Learned estimates of DFT results for materials that may not exist (not simulated directly).

compound & space group & system & method & remark & result \\
\hline
crystalline HfZr on amorphous HfSiO4 with 2 O/nm² between them & - & - & ML-r2SCAN & a learned potential made the glass & ideal work of separation with unrelaxed surfaces 2.70 J/m^2 \\
PtSiS & Pca2$_{1}$, #29 & $\mathrm{S_{Si}}$, in the growth that favours it most & ML-r²SCAN+rVV10 with HSE06 band edges & further charges may be stable & energy of defect formation with the Fermi level at the gap centre 1.28 eV \\
MgSb$_{2}$O$_{6}$ & P$\bar{3}$1m, #162 & $\mathrm{O_{i}}$ & ML-HSE06 & further charges may be stable & E(0/+1) - E$_{VBM}$ 1.49 eV \\
Cu$_{6}$In$_{5}$AlO$_{12}$ (copper indium aluminum oxide) & I2$_{1}$2$_{1}$2$_{1}$, #24 & - & ML-r²SCAN+U & - & hole effective mass m$_{h}$* 4.2 m₀ \\
SrNi$_{4}$ intermetallic & Pnma, #62 & - & ML-HSE06 & - & predicted bandgap 0.00 eV \\
Ni(Y) alloy at 700 K & - & - & ML-r2SCAN & - & intergranular segregation free energy -1.68 eV \\
KGdH$_{4}$ (potassium gadolinium hydride) & P4/nmm, #129 & (001) surface & ML-r²SCAN+rVV10 & - & γ$_{surf}$ 0.28 J/m^2 \\
CdGaSbTe & R3m & Cd on Ga's site, in the growth that favours it most & ML-r²SCAN+rVV10 with HSE06 band edges & further charges may be stable & energy of defect formation with the Fermi level at the gap centre 0.30 eV \\
HfO$_{2}$ (hafnium oxide) & Pnma, #62 & $\mathrm{Ca_{Hf}}$ & an ML model of the study of a defect (r²SCAN, against HSE06's band edges) & further charges may be stable & defect formation energy at mid-gap under the most favorable growth conditions 0.60 eV \\
VGa$_{3}$ intermetallic & Pm$\bar{3}$m, #221 & (110) surface & ML-r2SCAN & - & workfunction 4.33 eV \\
Sr3Sc2O6 & I4/mmm & (001) surface, from the bulk band edges & ML-HSE06 & - & ionization potential (IP) 5.25 eV \\
La$_{2}$YIr$_{6}$ intermetallic & Cmmm, #65 & - & ML-r2SCAN & - & plasma frequency ω$_{p}$ 2.85 eV \\
BaWO4 & P21/c & N on O's site & ML-r²SCAN with HSE06 band edges & further charges may be stable & E(0/+1) - E$_{VBM}$ 2.06 eV \\
Rh3Al2C2 & P2/m & - & ML-r2SCAN & - & E$_{form}$ -0.31 eV per atom \\
GeS & R3m, #160 & - & ML-HSE06 with spin-orbit coupling where it matters, averaged at 300 K & - & average effective mass of holes with the HSE06 hybrid functional 0.283 m₀ \\
Zn8Se7S & F-43m & Al on Zn's site & ML-r²SCAN with HSE06 band edges & further charges may be stable & E(−1/0) - E$_{VBM}$ 2.68 eV \\
ZnLa$_{2}$O$_{4}$ (zinc lanthanum oxide) & Fd$\bar{3}$m, #227 & Zn interstitial migration, ion charge: 2, path: the easiest & ML-r²SCAN on a learned potential's paths & - & activation energy for migration 0.73 eV \\
Cu3In2GaO6 & P63/mcm & - & ML-r²SCAN+U & - & E$_{form}$ -1.46 eV per atom \\
BaIrSi$_{2}$ (barium iridium silicide) & C222$_{1}$, #20 & - & ML-r2SCAN & without LO-TO splitting & top zone-centre optical mode 438 1/cm \\
C9H11Cl2NO2 & C2/m & C and N on each other's sites, charge: 0 & ML-r2SCAN & - & close anti-site pair energy 1.40 eV \\
BN & P6$_{3}$mc, #186 & $\mathrm{H_{i}}$ & ML-HSE06 & further charges may be stable & E(0/+1) - E$_{VBM}$ 3.70 eV \\
melt-quenched amorphous Ta$_{2}$O$_{5}$-HfO$_{2}$-Nb$_{2}$O$_{5}$-TiO$_{2}$ (22.1 mol% TiO$_{2}$, 21.4 mol% Ta$_{2}$O$_{5}$ and 16.6 mol% Nb$_{2}$O$_{5}$, balance HfO$_{2}$) & - & - & ML-r²SCAN with HSE06's shift & a learned potential made the glass; this method failed a lab check & predicted band gap energy by the Tauc method 4.33 eV \\
Hf$_{2}$TiO$_{6}$ (hafnium titanium oxide) & P$\bar{1}$, #2 & - & ML-r²SCAN+U & without LO-TO splitting & top zone-centre optical mode 818 1/cm \\
(010) ScSb$_{3}$Te$_{6}$ surface & P2$_{1}$/c, #14 & from the bulk band edges & ML-r2SCAN & - & ionization potential (IP) 5.00 eV \\